This document contains no calculations or measurements, only machine-learned estimates of what each named method would give. Some random noise has been added.

Estimated neutral-state binding energy for As at a site normally held by O immediately neighbouring a single Cl atom replacing O in bixbyite Y2O3 (ML-HSE06): 3.1 eV.
For the nearest-neighbour pair of a single As atom replacing Hf and H substituting for O in monoclinic HfO2, we find the ML-HSE06 pair binding energy (neutral charge states, negative if unbound) to be 3.4 eV.
The pair dissociation energy (energy needed to split the neutral pair into isolated neutral defects) that ML-HSE06 assigns to a defect pair in Sc2O3 with a single Al interstitial next to W at an interstitial site is 0.14 eV.
Within the ML-HSE06 approximation, the neutral binding energy (referenced to the two isolated neutral defects, positive if pairing is favoured) for a single Cd atom replacing Sr and a vacancy left by a missing O atom on neighbouring sites in SrTiO3 takes the value 0.7 eV.
